# Machine-learning estimates for known or invented materials

Formula & Space group & System & Functional & Remark & (0/-) CTL above the VBM [eV] \\
\hline
BeZnSi$_2$P$_4$ & I$\bar{4}$ & Cu$_{\mathrm{Zn}}$ defect & ML-DD-RSH-CAM & further charges may be stable & 0.5 \\